# Machine-learning estimates for possibly hypothetical materials

ML-r2SCAN+rVV10 gives NiSi2(111)/single-layer SnSe an energy per unit area to separate the interface into unrelaxed slabs of 0.98 J m⁻².
ML-r2SCAN with hybrid band edges predicts that the a-ScErO3/GaN insulator-semiconductor interface (remark: a learned potential made the glass; this method failed a lab check; 4f levels left out) has a conduction-edge offset (barrier for electrons) of 1.56 eV.
ML-r2SCAN with hybrid band edges gives the a-Y0.6Ta0.4O1.9/SiGe insulator-semiconductor interface (remark: a learned potential made the glass; this method failed a lab check) a conduction-edge offset (barrier for electrons) of 1.71 eV.
ML-r2SCAN+rVV10 predicts that the (100) surface of KTlHfTe3 (space group P21/m) (from the bulk band edges) has an ionization potential of 3.43 eV.
ML-HSE06 gives the point defect Sb(Ge) in orthorhombic germanium(II) sulfide (space group Pnma, orthorhombic) (remark: further charges may be stable) a (+1/0) level relative to the valence band maximum of 1.42 eV.
ML-r2SCAN with HSE06 band edges predicts that La on Ba's site in BaV2TeO8 (space group P21/c) (in the growth that favours it most) (remark: further charges may be stable) has an energy of defect formation with the Fermi level at the gap centre of 0.70 eV.
ML-HSE06 predicts that the (001) surface plane of monoclinic Ba4 Ca2 Hf3 Se6 Te6 (space group P2_1, monoclinic) (from the bulk band edges) has an ionization potential of 4.65 eV.
ML-r2SCAN predicts that tetragonal La3 Nb4 Ru1 (space group I4/mmm, tetragonal) has a free-carrier plasma frequency of 3.79 eV.
ML-r2SCAN with hybrid band edges gives amorphous SmYO3 on monolayer MoS2 (remark: a learned potential made the glass; this method failed a lab check; 4f levels left out) a conduction-edge offset (barrier for electrons) of 3.38 eV.
an ML model of a dielectric-dependent hybrid+SOC gives the interface of La0.5Bi0.5Ga0.5Sc0.5O3 with CaSnO3, pseudomorphic on PbZrO3(001) (remark: this method failed a lab check) an E_c(second layer) - E_c(first layer) of -0.81 eV.
ML-r2SCAN gives tetragonal As2 Be1 Ge1 (space group P4_12_12, tetragonal) a r2SCAN electronic dielectric constant of 11.9.
ML-r2SCAN gives tetragonal As4 Si3 (space group I-42m, tetragonal) a shear modulus G of 44.2 GPa.
ML-r2SCAN gives hexagonal Eu1 O3 Y1 (space group P6_3cm, hexagonal) a static dielectric constant ε_0 of 15.1.
ML-HSE06 gives the point defect Sb(Ge) in orthorhombic Ge1 O1 Sr3 (space group Pnma, orthorhombic) (remark: further charges may be stable) a (+1/0) level relative to the valence band maximum of 0.72 eV.
ML-r2SCAN predicts that trigonal Be2 C5 La1 Pt2 Zr4 (space group P-3m1, trigonal) has an enthalpy of formation of -0.76 eV per atom.
ML-r2SCAN gives monoclinic Al8 Ga4 O18 (space group C2/m, monoclinic) a bulk modulus B of 192 GPa.
ML-r2SCAN with HSE06's shift predicts that amorphous Si77Al23 oxynitride with 42% N (remark: a learned potential made the glass; this method failed a lab check) has an estimated Tauc gap of 5.35 eV.
ML-r2SCAN with hybrid band edges predicts that the a-Al0.9Pr0.1O0.91N0.39/4H-SiC insulator-semiconductor interface (remark: a learned potential made the glass; this method failed a lab check; 4f levels left out) has a conduction-edge offset (barrier for electrons) of 0.65 eV.
ML-r2SCAN predicts that the point defect V(Mg)^0 in rhombohedral ordered Mg0.2Cd0.8O (space group R-3m, rhombohedral) (Mg-rich) has an energy of formation of 8.36 eV.
ML-r2SCAN+rVV10 gives amorphous Si88B12 oxynitride with 85% N (remark: a learned potential made the glass) an energy of formation of -1.27 eV per atom.
ML-r2SCAN+rVV10 predicts that double-layer ZrMnTe4 (remark: this method failed a lab check) has a work of adhesion (W_ad) of 0.359 J m⁻².
ML-r2SCAN predicts that a crystalline WZr gate electrode on a-HfO2, with 4.5 O/nm² at the interface (remark: a learned potential made the glass; this method failed a lab check) has an effective work function of the metal on the dielectric of 3.70 eV.
ML-r2SCAN+rVV10 gives rhombohedral Hf3 P2 S4 Sc1 (space group R-3m, rhombohedral) a shear modulus G of 32.7 GPa.
ML-r2SCAN gives monoclinic Cd2 Fr2 S3 (space group C2/m, monoclinic) an estimated bandgap energy of 1.73 eV.